aluminum tungsten oxide (Al₆WO₁₂) (space group No. 148) by ML-HSE06 => predicted electronic band gap 4.4 eV
potassium silver bromide (K₅AgBr₆) (space group No. 12) by ML-HSE06 => predicted electronic band gap 4.6 eV
Na10Ag5Mo3N3O12 (space group Cmc21) by ML-HSE06 => predicted electronic band gap 2.7 eV
cadmium indium gallium telluride (CdIn₂GaTe₄) (space group No. 121) by ML-HSE06 with spin-orbit coupling => predicted electronic band gap 0.0 eV
CsTlZnF6 (space group Imma) by ML-HSE06 => predicted electronic band gap 3.6 eV
Sr3Al2P4 (space group Pnnm) by ML-HSE06 => predicted electronic band gap 1.6 eV
BiZr₅Tb₂Te₂As₂ (space group No. 1) by ML-HSE06 (remark: 4f levels left out) => predicted electronic band gap 0.0 eV
SnSi2O6 (space group Fdd2) by ML-HSE06 => predicted electronic band gap 5.7 eV
Pr₂Al₃Fe₂Si₄Pt₅ (space group No. 107) by ML-HSE06 (remark: 4f levels left out) => predicted electronic band gap 0.0 eV
ScBO3 (space group Cmcm) by ML-DD-r2SCANH => predicted electronic band gap 7.2 eV
NiVTiPO₈ (space group No. 2) by ML-HSE06 => predicted electronic band gap 3.6 eV
AsZnCl₄·4H₂O (space group No. 2) by ML-HSE06 => predicted electronic band gap 5.1 eV
Lu₂Sr₃Si₃O₁₂ (space group No. 230) by ML-HSE06 => predicted electronic band gap 5.7 eV
indium molybdenum oxide (InMo₂O₆) (space group No. 60) by ML-HSE06 => predicted electronic band gap 0.9 eV
PdNiLi₂O₂F₄ (space group No. 4) by ML-HSE06 => predicted electronic band gap 2.6 eV
yttrium palladium sulfide (YPd₃S₄) (space group No. 223) by ML-HSE06 => predicted electronic band gap 0.0 eV